Surrogate-model predictions

{"formula": "tetragonal Ni3P (101) deposited on cubic TmAu (111)", "xc": "ML-predicted r²SCAN+rVV10", "work of separation W_sep [J/m2]": 3.13}
{"formula": "γ′-Cu3Al (100) deposited on hexagonal LaZn5 (10-10)", "xc": "ML-predicted r²SCAN+rVV10", "work of separation W_sep [J/m2]": 2.4}
{"formula": "cubic TbHg (100) deposited on kesterite Cu2ZnGeTe4 (100)", "xc": "ML-predicted r²SCAN+rVV10", "remark": "this method failed a lab check: work of separation", "work of separation W_sep [J/m2]": 2.29}
{"formula": "monoclinic NbSe3 (001) deposited on antiperovskite K3OI (100)", "xc": "ML-predicted r²SCAN+rVV10", "remark": "this method failed a lab check: work of separation", "work of separation W_sep [J/m2]": 0.82}
{"formula": "tetragonal CuAu (101) deposited on rhombohedral NaHoS2 (10-14)", "xc": "ML-predicted r²SCAN+rVV10", "remark": "this method failed a lab check: work of separation", "work of separation W_sep [J/m2]": 0.99}
{"formula": "trigonal Ti3O (0001) deposited on cubic Sc3InN (110)", "xc": "ML-predicted r²SCAN+rVV10", "work of separation W_sep [J/m2]": 2.49}
{"formula": "P21/c Pd7Se2(10-1) on Pca21 CoAsS(010)", "xc": "ML-predicted r²SCAN+rVV10", "remark": "this method failed a lab check: work of separation", "work of separation W_sep [J/m2]": 1.9}
{"formula": "cubic TaC (100) deposited on cubic TbNiSb (100)", "xc": "ML-predicted r²SCAN+rVV10", "remark": "this method failed a lab check: work of separation", "work of separation W_sep [J/m2]": 1.89}
{"formula": "orthorhombic CuTe (001) deposited on hexagonal Nb4AlC3 (0001)", "xc": "ML-predicted r²SCAN+rVV10", "work of separation W_sep [J/m2]": 1.95}
{"formula": "hexagonal Zr (10-10) deposited on hexagonal Nb2AlC (0001)", "xc": "ML-predicted r²SCAN+rVV10", "work of separation W_sep [J/m2]": 4.25}
{"formula": "calcite-type MgCO3 (10−14) with a Ta (110) overlayer", "xc": "ML-predicted r²SCAN+rVV10", "remark": "this method failed a lab check: a work of adhesion's change between two substrates", "work of separation W_sep [J/m2]": 0.72}
{"formula": "hexagonal AlB2 (10-11) deposited on CsCl-type SmRh (111)", "xc": "ML-predicted r²SCAN+rVV10", "work of separation W_sep [J/m2]": 3.36}
{"formula": "tetragonal Na2HgO2 (001) deposited on cubic BeSe (100)", "xc": "ML-predicted r²SCAN+rVV10", "work of separation W_sep [J/m2]": 1.1}
{"formula": "hexagonal TaSi2 (0001) deposited on hexagonal TiB2 (10-11)", "xc": "ML-predicted r²SCAN+rVV10", "work of separation W_sep [J/m2]": 4.08}
{"formula": "4H SiC(11-20) on R-3 ZnSnF6(01-12)", "xc": "ML-predicted r²SCAN+rVV10", "work of separation W_sep [J/m2]": 2.56}
{"formula": "P-421m BaS3(100) on P-3m1 MgO2H2(0001)", "xc": "ML-predicted r²SCAN+rVV10", "work of separation W_sep [J/m2]": 0.24}